Predictions of a model fitted to DFT for materials that may not exist.

ML-r²SCAN run on Br3 F13 Hg2(11-2) slab in P-1 finished: E_surf = 0.13 J/m2
ML-r2SCAN+rVV10 run on Ge1 Lu4 Te3(01-18) slab in R-3m finished: E_surf = 0.71 J/m2